Approximate values from a learned model for real and hypothetical materials (not first-principles results):

Crystal & Symmetry & Method & Estimated lowest direct energy gap with spin–orbit effects [eV] \\
\hline
Se8 Sr6 Zr1 & Fm$\bar{3}$m & ML-GW (G₀W₀@r2SCAN) & 3.5 \\
Zn2Se3O8 & C2/c & ML-GW (G₀W₀@r2SCAN) & 6.4 \\
Cs2 Pb1 Te4 & Pnma & ML-r2SCAN+rVV10 & 0.8 \\
Ba3CrHf2O9 & C2/m & ML-HSE06 hybrid DFT & 2.2 \\
SbSnIrS2 & Cm & ML-HSE06 hybrid DFT & 1.3 \\
Pb1 S3 Sn2 & P2$_{1}$/m & ML-r2SCAN meta-GGA & 0.8 \\
Fe2 Fr1 O6 Ta1 & Pmn2$_{1}$ & ML-GW (G₀W₀@r2SCAN) & 3.6 \\
Mo2 N6 Sc1 Y1 & I$\bar{4}$ & ML-HSE06 hybrid DFT & 2.5 \\